Machine-learning estimates, not calculations

| Compound | Method | Remark | Interfacial work of separation [J m-2] |
|---|---|---|---|
| MnIr(110)/tetragonal YSi2(001) stack | estimated r2SCAN+rVV10 | - | 3.87 |
| Nb2Se3(10-1)/cubic BN(110) stack | estimated r2SCAN+rVV10 | this method failed a lab check: work of separation | 0.34 |
| Fd-3m ZrW2(100) on Pm-3m LaZn(110) | estimated r2SCAN+rVV10 | - | 3.35 |
| HfSiS(001)/Y2Ti2O7(100) stack | estimated r2SCAN+rVV10 | this method failed a lab check: work of separation | 1.21 |
| AlGaAs2(100) [zincblende (110)]/Ba2ZnAs2(010) stack | estimated r2SCAN+rVV10 | - | 0.61 |
| ZrTe(10-10)/La4Ti3O12(10-14) stack | estimated r2SCAN+rVV10 | this method failed a lab check: work of separation | 0.4 |
| FeSn(20-21)/ZrS(001) stack | estimated r2SCAN+rVV10 | - | 0.78 |
| ZrGe(001)/ZrH2(101) stack | estimated r2SCAN+rVV10 | - | 1.86 |
| RuB2(100)/ZnSb(001) stack | estimated r2SCAN+rVV10 | this method failed a lab check: work of separation | 1.64 |
| P-3m1 NiTe2(0001) on P63/mmc Co(0001) | estimated r2SCAN+rVV10 | - | 2.01 |
| P63/mmc Tb(10-10) on P4/mmm NbRu(101) | estimated r2SCAN+rVV10 | - | 3.33 |
| ScS(100)/TmIn3(110) stack | estimated r2SCAN+rVV10 | - | 1 |
| P63mc Ru7B3(0001) on I41/a SrMoO4(001) | estimated r2SCAN+rVV10 | this method failed a lab check: work of separation | 1.41 |
| CuInSe2(103)/OsAs2(010) stack | estimated r2SCAN+rVV10 | - | 1.07 |
| TlBiS2(10-11)/K2PtCl4(111) stack | estimated r2SCAN+rVV10 | - | 0.4 |
| Ta(110)/Ca3PN(100) stack | estimated r2SCAN+rVV10 | this method failed a lab check: work of separation | 1.91 |
| TiSi2(021) [Cmcm]/CaI2(0001) stack | estimated r2SCAN+rVV10 | this method failed a lab check: work of separation | 0.2 |
| Cmc21 WP2(010) on P63/m Nb3S4(10-10) | estimated r2SCAN+rVV10 | - | 1.57 |
| SnO2(100)/Ga2AsP(100) [zincblende (110)] stack | estimated r2SCAN+rVV10 | - | 1.11 |
| TiRe(111)/Bi2Te2S(0001) stack | estimated r2SCAN+rVV10 | this method failed a lab check: work of separation | 2.33 |
| ZnGeO3(0001)/CsS(010) stack | estimated r2SCAN+rVV10 | - | 0.78 |
| TaN(10-11) [P-6m2]/Nb5Te4(110) stack | estimated r2SCAN+rVV10 | - | 2.04 |
| TaC(100)/KCl(100) stack | estimated r2SCAN+rVV10 | this method failed a lab check: work of separation | 0.47 |
| NbAs(103)/MgTa2O6(100) stack | estimated r2SCAN+rVV10 | this method failed a lab check: work of separation | 0.51 |
| Ca(001) deposited on BaO(110) | estimated r2SCAN+rVV10 | this method failed a lab check: a work of adhesion's change between two substrates | 1.02 |
| ThP(100)/Cu2O(110) stack | estimated r2SCAN+rVV10 | this method failed a lab check: work of separation | 2.13 |
| Pt(111)/AgYTe2(101) stack | estimated r2SCAN+rVV10 | this method failed a lab check: work of separation | 2.27 |
| trigonal GeO2(01-11)/cubic BN(110) stack | estimated r2SCAN+rVV10 | - | 1.48 |
| TaMoN(001)/PbS(111) stack | estimated r2SCAN+rVV10 | this method failed a lab check: work of separation | 0.59 |
| ZrRu(100)/hexagonal Co(0001) stack | estimated r2SCAN+rVV10 | - | 4.33 |
| Tl(10-10)/PdTe2(0001) stack | estimated r2SCAN+rVV10 | - | 0.86 |
| SrAu2O4(110)/KH(110) stack | estimated r2SCAN+rVV10 | - | 1.84 |